{"compound": "interface between V (110) and wurtzite-type GaN (11−20)", "method": "ML-r²SCAN+rVV10 with HSE06 band edges", "Φ_Bn [eV]": 0.85}
{"compound": "GaAs0.5Sb0.5/InP on GaAs(001)", "method": "ML-HSE06 with spin–orbit coupling", "remark": "this method failed a lab check", "CBO (InP − GaAs0.5Sb0.5) [eV]": -0.32}